{"compound": "FeRhTeO6", "space_group": "P42nm", "method": "ML-r2SCAN+U and HSE06", "high-frequency relative permittivity": 5.6}
{"compound": "ZnBeSe2", "space_group": "Cmmm", "method": "ML-r²SCAN", "ε_elec from r2SCAN": 5.9}